Surrogate-model predictions

estimated r2SCAN+rVV10 predicts that P6/mmm TaB2(10-11) on P63mc CdSe(0001)B (remark: this method failed a lab check: work of separation) has an interface separation energy of 1 J/m2.